Output of a DFT surrogate for real and hypothetical materials (not first-principles results):

Calculations on a-(HfO2)0.365(Al2O3)0.176(SiO2)0.318(TiO2)0.141 with ML-r2SCAN with HSE06's shift (remark: a learned potential made the glass; this method failed a lab check) yield a predicted optical band gap (Tauc) of 4.4 eV.
With ML-r2SCAN with HSE06's shift, we obtain for a-(TiO2)0.773(La2O3)0.209(Nb2O5)0.018 (remark: a learned potential made the glass; this method failed a lab check) a predicted optical band gap (Tauc) of 4.3 eV.
Calculations on a-Si0.47Ta0.23Zr0.23Ca0.07O1.339N0.471 with ML-r2SCAN with HSE06's shift (remark: a learned potential made the glass; this method failed a lab check) yield a predicted optical band gap (Tauc) of 3.9 eV.
Calculations on a-(HfO2)0.734(Ta2O5)0.152(Y2O3)0.114 with ML-r2SCAN with HSE06's shift (remark: a learned potential made the glass; this method failed a lab check) yield a predicted optical band gap (Tauc) of 5.0 eV.
With ML-r2SCAN with HSE06's shift, we obtain for a-Ge17Si26Te57 (remark: a learned potential made the glass; this method failed a lab check) a predicted optical band gap (Tauc) of 0.9 eV.
Calculations on a-ZrWO$_{x}$ (Zr:W = 90:10) with ML-r2SCAN with HSE06's shift (remark: a learned potential made the glass; this method failed a lab check) yield a predicted optical band gap (Tauc) of 4.4 eV.
Calculations on a-Si0.69Hf0.14B0.1Ba0.07O0.788N0.728 with ML-r2SCAN with HSE06's shift (remark: a learned potential made the glass; this method failed a lab check) yield a predicted optical band gap (Tauc) of 4.2 eV.
Calculations on amorphous Mg66Zr34 oxide with ML-r2SCAN with HSE06's shift (remark: a learned potential made the glass; this method failed a lab check) yield a predicted optical band gap (Tauc) of 5.3 eV.
With ML-r2SCAN with HSE06's shift, we obtain for a-B0.64Zr0.21Si0.15O0.672N0.672 (remark: a learned potential made the glass; this method failed a lab check) a predicted optical band gap (Tauc) of 3.8 eV.
Calculations on amorphous S13Te48Fe39 with ML-r2SCAN with HSE06's shift (remark: a learned potential made the glass; this method failed a lab check) yield a predicted optical band gap (Tauc) of 1.2 eV.
With ML-r2SCAN with HSE06's shift, we obtain for a-(TiO2)0.925(Bi2O3)0.075 (remark: a learned potential made the glass; this method failed a lab check) a predicted optical band gap (Tauc) of 3.8 eV.
Calculations on amorphous Si97Mg3 oxynitride with 10% N with ML-r2SCAN with HSE06's shift (remark: a learned potential made the glass; this method failed a lab check) yield a predicted optical band gap (Tauc) of 6.5 eV.